Estimates for ideal, clean interfaces

| Formula | Method | Work of separation [J m⁻²] |
|---|---|---|
| PtSn2(110) (Fm-3m)/Sn(101) (I41/amd) interface | ML-predicted r2SCAN+rVV10 | 1.16 |
| TiAl3(101) (I4/mmm)/NbP(001) (I41md) interface | ML-predicted r2SCAN+rVV10 | 3.82 |